Estimated by a model fitted to DFT

estimated r2SCAN+rVV10 gives the ZrN (100) (Fm-3m)/MgAl2C2 (10-11) (P-3m1) interface (remark: this method failed a lab check: work of separation) a work of interfacial separation of 2.3 J m-2. estimated r2SCAN+rVV10 predicts that the TiB (001) (Pnma)/MoSi2 (001) (I4/mmm) interface has a work of interfacial separation of 4.3 J m-2. estimated r2SCAN+rVV10 predicts that Cd(0001) on PbF2(110) (fluorite structure) (remark: this method failed a lab check: a work of adhesion's change between two substrates) has a work of separation (WoS) of 0.4 J m-2. estimated r2SCAN+rVV10 predicts that P4/mmm FePt(101) on I4/mmm TiH2(112) has a work of interfacial separation of 2.8 J m-2. estimated r2SCAN+rVV10 predicts that the ZrTe (10-11) (P-6m2)/HfSiO4 (101) (I4_1/amd) interface (remark: this method failed a lab check: work of separation) has a work of interfacial separation of 1.8 J m-2. estimated r2SCAN+rVV10 gives the Na2S (111) (Fm-3m)/GaAs (111)A (F-43m) interface a work of interfacial separation of 0.5 J m-2. estimated r2SCAN+rVV10 gives the TbZn (100) (Pm-3m)/TiW (100) (Fd-3m) [bcc (100)] interface a work of interfacial separation of 3.3 J m-2. estimated r2SCAN+rVV10 predicts that the SrTl (110) (Pm-3m)/Cu2GeSe3 (010) (Cc) interface (remark: this method failed a lab check: work of separation) has a work of interfacial separation of 1.6 J m-2. estimated r2SCAN+rVV10 predicts that the Nb21S8 (100) (I4/m)/TiTe2 (0001) (P-3m1) interface has a work of interfacial separation of 1.4 J m-2. estimated r2SCAN+rVV10 predicts that the La2Zr2O7 (110) (Fd-3m)/CuAlSe2 (110) (I-42d) interface has a work of interfacial separation of 0.9 J m-2. estimated r2SCAN+rVV10 gives R-3 Mo3Te4(10-11) on Pm-3m Sr3BiN(110) (remark: this method failed a lab check: work of separation) a work of interfacial separation of 0.9 J m-2. estimated r2SCAN+rVV10 predicts that Pm-3m YMg(100) on Pm-3m BaZrO3(100) (remark: this method failed a lab check: work of separation) has a work of interfacial separation of 1.8 J m-2. estimated r2SCAN+rVV10 predicts that the PdCoO2 (01-12) (R-3m)/CdGeAs2 (100) (I-42d) interface (remark: this method failed a lab check: work of separation) has a work of interfacial separation of 1.2 J m-2. estimated r2SCAN+rVV10 gives the Ba2NF (0001) (R-3m)/Li3Sb (111) (Fm-3m) interface a work of interfacial separation of 0.7 J m-2. estimated r2SCAN+rVV10 predicts that the Nb3B2 (100) (P4/mbm)/CaMg2Bi2 (10-11) (P-3m1) interface (remark: this method failed a lab check: work of separation) has a work of interfacial separation of 1.7 J m-2. estimated r2SCAN+rVV10 predicts that the Y2BiO2 (101) (I4/mmm)/YSi2 (11-20) (P6/mmm) interface has a work of interfacial separation of 1.2 J m-2. estimated r2SCAN+rVV10 gives the ZrB2 (10-11) (P6/mmm)/PtO2 (010) (Pnnm) interface (remark: this method failed a lab check: work of separation) a work of interfacial separation of 4.5 J m-2. estimated r2SCAN+rVV10 gives the NbAu2 (10-10) (P6/mmm)/Ta (100) (Im-3m) interface a work of interfacial separation of 4.6 J m-2. estimated r2SCAN+rVV10 gives the NbN (100) (Fm-3m)/Fe (110) (Im-3m) interface a work of interfacial separation of 2.9 J m-2. estimated r2SCAN+rVV10 gives the Cu (100) (Fm-3m)/MnSb (10-10) (P6_3/mmc) interface a work of interfacial separation of 1.9 J m-2. estimated r2SCAN+rVV10 predicts that Cmmm CdUO4(010) on Fm-3m KCl(100) has a work of interfacial separation of 0.3 J m-2. estimated r2SCAN+rVV10 predicts that the ThTe (111) (Pm-3m)/Na2HgO2 (001) (I4/mmm) interface (remark: this method failed a lab check: work of separation) has a work of interfacial separation of 2.3 J m-2. estimated r2SCAN+rVV10 predicts that the Al (100) (Fm-3m)/TaB2 (10-12) (P6/mmm) interface has a work of interfacial separation of 3.1 J m-2. estimated r2SCAN+rVV10 gives I4/mmm Y2BiO2(001) on I4/mmm Rb2HgO2(101) (remark: this method failed a lab check: work of separation) a work of interfacial separation of 1.3 J m-2. estimated r2SCAN+rVV10 gives Pm-3m TiRe(110) on P4/mmm SrNb4O6(001) a work of interfacial separation of 2 J m-2. estimated r2SCAN+rVV10 predicts that the Gd2BiO2 (101) (I4/mmm)/W2C (101) (Pbcn) interface has a work of interfacial separation of 2.8 J m-2. estimated r2SCAN+rVV10 predicts that F-43m CdS(110) on I-42d MgSiAs2(101) has a work of interfacial separation of 1 J m-2. estimated r2SCAN+rVV10 gives the Ta (111) (Im-3m)/AlP (110) (F-43m) interface (remark: this method failed a lab check: work of separation) a work of interfacial separation of 3.1 J m-2. estimated r2SCAN+rVV10 predicts that the RbGeI3 (100) (Pm-3m)/Cu2ZnSnSe4 (001) (I-4) interface has a work of interfacial separation of 0.4 J m-2. estimated r2SCAN+rVV10 gives the Ir2Si (001) (Pnma)/BiVO4 (001) (Pbcn) interface (remark: this method failed a lab check: work of separation) a work of interfacial separation of 1.4 J m-2. estimated r2SCAN+rVV10 gives the NbSe2 (0001) (P6_3/mmc)/TiTe2 (0001) (P-3m1) interface a work of interfacial separation of 0.3 J m-2. estimated r2SCAN+rVV10 gives the TiW (110) (Fd-3m) [bcc (110)]/K3AuO (110) (Pm-3m) interface (remark: this method failed a lab check: work of separation) a work of interfacial separation of 1.4 J m-2.